At the ML-DFT (r2SCAN) level, a neutral N vacancy (V_N) in Sr₂OsN₄ [P2₁/m, No. 11] (N-rich) shows a change of net moment of 1.08 μB.
According to ML-DFT (r2SCAN), a neutral Hg vacancy (V_Hg) in Mg₃Zn₃Hg₂S₈ [I4̄2m, No. 121] (Hg-rich) has a change of net moment of 0.00 μB.
According to ML-DFT (r2SCAN), a neutral Al vacancy (V_Al) in Cr₃AlC₂ [P6₃/mmc, No. 194] (Al-rich) has a change of net moment of 1.33 μB.
At the ML-r²SCAN+rVV10 level, a neutral Se vacancy in La2HfSe5 [Pnma] (Se-rich) shows a change of net moment of 0.00 μB.
At the ML-DFT (r2SCAN) level, a neutral Nb vacancy (V_Nb) in bismuth niobate (BiNbO₄) [P2₁/c, No. 14] (Nb-rich) shows a change of net moment of 1.14 μB.
According to ML-DFT (r2SCAN), a neutral La vacancy (V_La) in La₇Ga₂Te₂ [Imm2, No. 44] (La-rich) has a change of net moment of 0.08 μB.
According to ML-DFT (r2SCAN), a neutral O vacancy (V_O) in KUO₂(NO₃)₃ [R3̄c, No. 167] (O-rich) has a change of net moment of -0.01 μB.
According to ML-DFT (r2SCAN), a neutral Si vacancy (V_Si) in SiIrO₄ [Cmmm, No. 65] (Si-rich) has a change of net moment of 0.06 μB.
At the ML-r²SCAN+U level, a neutral Y vacancy (V_Y) in YMn₃B₄O₁₂ [Im3̄, No. 204] (Y-rich) shows a change of net moment of -0.18 μB.
At the ML-DFT (r2SCAN) level, a neutral Rh vacancy (Vac_Rh) in VRh₆Sn [P4/mmm, No. 123] (Rh-rich) shows a change of net moment of 0.00 μB.
At the ML-DFT (r2SCAN) level, a neutral Sn vacancy (V_Sn) in Ni₄SnGa₃ [P2₁/m, No. 11] (Sn-rich) shows a change of net moment of 0.00 μB.
According to ML-DFT (r2SCAN), a neutral O vacancy (V_O) in barium tetragermanate-type BaSi₄O₉ [P321, No. 150] (O-rich) has a change of net moment of 0.00 μB.
At the ML-r²SCAN+U level, a neutral Te vacancy (V_Te) in SnTe₂O₅ [Pbcn, No. 60] (Te-rich) shows a change of net moment of 1.02 μB.
At the ML-r²SCAN+U level, a neutral Ta vacancy (V_Ta) in InTaMoO₇ [P1̄, No. 2] (Ta-rich) shows a change of net moment of 0.91 μB.
According to ML-DFT (r2SCAN), a neutral N vacancy (V_N) in Fe₃AlN [R3̄m, No. 166] (N-rich) has a change of net moment of 0.13 μB.
According to ML-DFT (r2SCAN), a neutral Si vacancy in TiSiO4 [I41/amd] (Si-rich) has a change of net moment of -0.01 μB.
At the ML-DFT (r2SCAN) level, a neutral Mn vacancy (Vac_Mn) in MnV₂ [Fd3̄m, No. 227] (Mn-rich) shows a change of net moment of -2.19 μB.
At the ML-DFT (r2SCAN) level, a neutral Fe vacancy (V_Fe) in Ta₃Fe [Immm, No. 71] (Fe-rich) shows a change of net moment of 0.30 μB.
According to ML-DFT (r2SCAN), a neutral La vacancy (V_La) in LaZnO₂ [R3̄m, No. 166] (La-rich) has a change of net moment of 1.03 μB.
According to ML-DFT (r2SCAN), a neutral Ga vacancy (V_Ga) in Pt₅Ga₃ [Cmmm, No. 65] (Ga-rich) has a change of net moment of 0.01 μB.
According to ML-DFT (r2SCAN), a neutral Ca vacancy (V_Ca) in CaTaAsO₆ [Pna2₁, No. 33] (Ca-rich) has a change of net moment of 1.20 μB.
According to ML-DFT (r2SCAN), a neutral vanadium vacancy (Vac_V) in CrV₃ [Pm3̄m, No. 221] (V-rich) has a change of net moment of 1.06 μB.
At the ML-DFT (r2SCAN) level, a neutral Mo vacancy in Dy2Hg3Mo3Br2O14 [Pnnm] (Mo-rich) (remark: 4f moments left out) shows a change of net moment of 0.13 μB.
According to ML-DFT (r2SCAN), a neutral Au vacancy (V_Au) in CuAu₂Se₄ [Fd3̄m, No. 227] (Au-rich) has a change of net moment of 0.00 μB.